Estimated by a model fitted to DFT

Task: estimate the estimated r2SCAN+rVV10 result for Pnma PdGe(101) on Fm-3m BaTe(100) (remark: this method failed a lab check: work of separation).
Answer: work of separation (WoS) 0.94 J m-2

Q: What does estimated r2SCAN+rVV10 give for rhombohedral Sb(01-15)/cubic ScPt(110)?
A: The work of separation (WoS) is 1.42 J m-2.

Q: What does estimated r2SCAN+rVV10 give for hexagonal ZrB2(0001)/cubic Mo(110)?
A: The work of separation (WoS) is 5.81 J m-2.

Task: estimate the estimated r2SCAN+rVV10 result for cubic HoMg(110)/orthorhombic Ga(111).
Answer: work of separation (WoS) 2.37 J m-2